Compound	Space group	Functional	Result
Rb₂KC₂O₆	R-3m	ML-r²SCAN	interband ε2 (2 eV) 0.241
KAs₂ (potassium arsenide)	P2₁/c	ML-r²SCAN+rVV10	distance to the next valence band 0.400 eV